MgCdS2 (I-42d) / ML-HSE06 / high-frequency dielectric constant ε$_{∞}$ 4.41
B$_{4}$F$_{16}$KNa$_{3}$ (#115) / ML-HSE06 / estimated band gap 10.23 eV
Ir$_{2}$Ni$_{8}$W(012) surface (#2) / ML-r2SCAN / γ$_{surf}$ 2.53 J m⁻²
AlCoFe$_{3}$(510) surface (#8) / ML-r2SCAN / γ$_{surf}$ 2.35 J m⁻²
AsCa$_{2}$Pd$_{3}$ (#166) / ML-r2SCAN / shear modulus G 34.0 GPa
interface between YPt$_{2}$ and β-Ga$_{2}$O$_{3}$(001) / ML-r2SCAN / specific interfacial energy -1.00 J m⁻²
CuZn(110)/LaOBr(001) (matlockite structure) / ML-r²SCAN+rVV10 with HSE06 band edges / electron injection barrier 1.93 eV
non-crystalline Sc$_{0.47}$Si$_{0.38}$Mg$_{0.15}$O$_{1.61}$ / ML-r2SCAN (remark: a learned potential made the glass) / formation energy per atom -3.27 eV/atom
HfNb3Ru4 (Pmmm), (100) surface / ML-r2SCAN / work function Φ 4.31 eV
RbSrTiTaO6 (Cmc21) / ML-r2SCAN (remark: without LO-TO splitting) / ω$_{max}$(Γ) 890 1/cm
LaO$_{5}$(0001) surface (#164) / ML-r2SCAN / γ$_{surf}$ 0.20 J m⁻²
Ag$_{9}$Br$_{8}$Cl$_{24}$Mn$_{5}$ (#49) / ML-HSE06 / estimated band gap 0.00 eV
amorphous Ta56Ir44 oxynitride with 47% N / ML-r²SCAN with HSE06's shift (remark: a learned potential made the glass; this method failed a lab check) / estimated E$_{g}$ (Tauc) 2.98 eV
Ag$_{6}$Al$_{6}$Sc (#71) / ML-r2SCAN / K$_{0}$ 103 GPa
Ag$_{3}$Ca$_{2}$La (#65) / ML-r2SCAN / ΔH$_{f}$ -0.27 eV/atom
amorphous Se49Sr41Al10 oxide / an ML model of a learned potential / mass density (ρ) 3.96 g/cm^3
antifluorite Rh$_{2}$P(110)/layered LiNbO$_{2}$(0001) / ML-r²SCAN+rVV10 with HSE06 band edges (remark: this method failed a lab check) / electron injection barrier 2.28 eV
SrMo2TeO9 (P1) / ML-r2SCAN / isotopically pure average lattice thermal conductivity at 300 K (r2SCAN, BTE) 1.36 W m⁻¹ K⁻¹
gallium monoxide (GaO) (#66), at 300 K / ML-r²SCAN+U / κ$_{L}$ (isotopically pure) 26.0 W m⁻¹ K⁻¹
antimony (Sb) (#166), isolated Pd impurity / ML-r²SCAN+rVV10 / dissolution energy from the elemental solute 0.13 eV
O$_{7}$Rb$_{2}$Te$_{3}$(01$\bar{1}$) surface (#2) / ML-r2SCAN / γ$_{surf}$ 0.20 J m⁻²
ZrN(100)/single-layer GeS junction / ML-r²SCAN+rVV10 / unrelaxed work of separation W$_{sep}$ 1.36 J m⁻²
junction between β-AlIn$_{x}$Ga$_{1-x}$O$_{3}$ (x = 0.25) and β-Al$_{x}$In$_{1-x}$GaO$_{3}$ (x = 0.5), (001) orientation, at the in-plane lattice constant of β-In$_{0.5}$Ga$_{1.5}$O$_{3}$ / an ML model of a dielectric-dependent hybrid with spin–orbit coupling (remark: this method failed a lab check) / CBO (β-Al$_{0.5}$In$_{0.5}$GaO$_{3}$ − β-AlIn$_{0.25}$Ga$_{0.75}$O$_{3}$) -0.43 eV
cubic KMgF$_{3}$(110) deposited on TaN(10$\bar{1}$1) (P$\bar{6}$2m) / ML-r²SCAN+rVV10 (remark: this method failed a lab check) / work of separation per unit area 1.28 J m⁻²
Cd2SSe (Cm), Cd vacancy / ML-HSE06 (remark: further charges may be stable) / (0/-1) charge transition level above the VBM 0.80 eV
non-crystalline Te$_{0.45}$As$_{0.27}$Ge$_{0.16}$Zn$_{0.12}$ / ML-r²SCAN+rVV10 (remark: a learned potential made the glass) / mass density (ρ) 5.27 g/cm^3
Hf$_{3}$La$_{4}$O$_{12}$(010) surface (#2), from the bulk band edges / ML-HSE06 / valence band maximum below the vacuum level 6.84 eV
Ag2HgSiSeS3 (Pc) / ML-r2SCAN / estimated band gap 1.09 eV
non-crystalline silicon boron zirconium oxynitride (B/(Si+B+Zr) = 0.19, Zr/(Si+B+Zr) = 0.16, N/(N+O) = 0.48) / ML-r2SCAN (remark: a learned potential made the glass) / DC dielectric constant 8.0
non-crystalline zirconium titanium oxynitride (Ti/(Zr+Ti) = 0.09, N/(N+O) = 0.18) / ML-r²SCAN+rVV10 (remark: a learned potential made the glass) / formation energy per atom -3.25 eV/atom
Ag$_{2}$AlGaS$_{4}$ (#82), Al/Ga site exchange, charge: 0 / ML-r2SCAN / antisite pair formation energy (nearby sites) 0.09 eV
a-Co$_{0.57}$Si$_{0.22}$Zr$_{0.11}$B$_{0.1}$ / ML-r2SCAN (remark: a learned potential made the glass) / formation energy per atom -0.25 eV/atom